# Estimates from a network trained on simulations for known or invented materials (not simulated directly)

Compound; Space group; Case; Functional; Ionization energy [eV]
Cu1 Mn10 O22 P2(110) slab; P4/nnc; from the bulk band edges; ML-HSE06 hybrid DFT; 6.92
H2 Nb2 Ni3 O10 Sr1(01-12) slab; R-3m; from the bulk band edges; ML-HSE06 hybrid DFT; 6.15